# Machine-learning estimates for known or invented materials (not first-principles results)

Al2(CO3)3 in I213, neutral Al vacancy, Al-rich
functional: ML-DFT (r2SCAN)
defect formation energy: 13.75 eV

barium yttrium manganese oxide (BaYMn2O5) in P4/nmm, neutral barium monovacancy, Ba-rich conditions
functional: ML-r2SCAN+U
defect formation energy: 5.17 eV